formula  space group  case  method  remark  result
PbCO$_{3}$  No. 62  point defect Co$_{O}$, under the most favorable growth conditions for the defect  ML-r2SCAN with HSE06 band edges  further charges may be stable  formation energy with the Fermi level at midgap 2.67 eV
TlAg$_{47}$S$_{24}$  No. 38  point defect V$_{Ag}$, under the most favorable growth conditions for the defect  ML-r2SCAN with HSE06 band edges  further charges may be stable  formation energy with the Fermi level at midgap 0.13 eV
BiAl2Se4  P4/nnc  interstitial Li, in the growth that favours it most  ML-r2SCAN+rVV10 with HSE06 band edges  further charges may be stable  formation energy with the Fermi level at midgap 0.45 eV
ScInSe$_{2}$  No. 160  point defect Ag$_{Sc}$, under the most favorable growth conditions for the defect  ML-r2SCAN+rVV10 with HSE06 band edges  further charges may be stable  formation energy with the Fermi level at midgap 0.42 eV
Sc2Si2O7  Fd-3m  interstitial F  an ML model of the study of a defect (r2SCAN, against HSE06's band edges)  further charges may be stable  E$_{form}$ (mid-gap Fermi level, growth conditions favoring the defect) 3.79 eV
ScGe3Te6  P-1  Sc vacancy, in the growth that favours it most  ML-r2SCAN+rVV10 with HSE06 band edges  further charges may be stable  formation energy with the Fermi level at midgap 1.15 eV
MgCdSi2P4  I-4  B on P's site, in the growth that favours it most  ML-r2SCAN with HSE06 band edges  further charges may be stable  formation energy with the Fermi level at midgap 2.84 eV
Cs$_{3}$AcBi$_{2}$Se$_{6}$  No. 12  point defect Ac$_{Cs}$, under the most favorable growth conditions for the defect  ML-r2SCAN with HSE06 band edges  further charges may be stable  formation energy with the Fermi level at midgap 0.68 eV
CaMgSi  No. 62  point defect Al$_{Si}$, under the most favorable growth conditions for the defect  ML-r2SCAN with HSE06 band edges  further charges may be stable  formation energy with the Fermi level at midgap 0.55 eV
GeTi$_{2}$O$_{6}$  No. 15  point defect Nb$_{Ti}$, under the most favorable growth conditions for the defect  ML-r2SCAN with HSE06 band edges  further charges may be stable  formation energy with the Fermi level at midgap -0.26 eV
ZrRuI$_{6}$  No. 157  point defect H$_{i}$, under the most favorable growth conditions for the defect  ML-r2SCAN+rVV10 with HSE06 band edges  further charges may be stable  formation energy with the Fermi level at midgap 1.65 eV
LiB$_{13}$C$_{2}$  No. 74  point defect Be$_{C}$, under the most favorable growth conditions for the defect  ML-r2SCAN with HSE06 band edges  further charges may be stable  formation energy with the Fermi level at midgap 1.88 eV